Surrogate-model predictions

{"compound": "hexagonal AuSn(10-10) covered by cubic RuAl(110)", "method": "surrogate r2SCAN+rVV10", "interface separation energy [J m-2]": 2.4}
{"compound": "Im-3m W(110) on Pnma SrCaSi(100)", "method": "surrogate r2SCAN+rVV10", "remark": "this method failed a lab check: work of separation", "interface separation energy [J m-2]": 1.2}
{"compound": "cubic GeTe(111) covered by hexagonal WN(0001)", "method": "surrogate r2SCAN+rVV10", "remark": "this method failed a lab check: work of separation", "interface separation energy [J m-2]": 1.9}
{"compound": "NaCl-type KI(100) covered by cubic KCl(100)", "method": "surrogate r2SCAN+rVV10", "interface separation energy [J m-2]": 0.2}
{"compound": "cubic RhSi(111) covered by tetragonal FePt(001)", "method": "surrogate r2SCAN+rVV10", "interface separation energy [J m-2]": 3.9}
{"compound": "Mo(110) coating on Sb2O3(100) (valentinite structure)", "method": "surrogate r2SCAN+rVV10", "remark": "this method failed a lab check: a work of adhesion's change between two substrates", "work of interfacial separation per unit area [J m-2]": 0.9}
{"compound": "cubic ZnTe(100) covered by tetragonal BaO2(001)", "method": "surrogate r2SCAN+rVV10", "interface separation energy [J m-2]": 0.4}
{"compound": "cubic TiRu(111) covered by orthorhombic WP2(111)", "method": "surrogate r2SCAN+rVV10", "interface separation energy [J m-2]": 4}